ScZrAgO4 [Imma, no. 74]
functional: ML-r²SCAN shifted to the HSE06 gap
optical birefringence (λ → ∞): 0.058

CdTl2GeSe4 [I-42m, no. 121]
functional: ML-r²SCAN+rVV10 shifted to the HSE06 gap
optical birefringence (λ → ∞): 0.139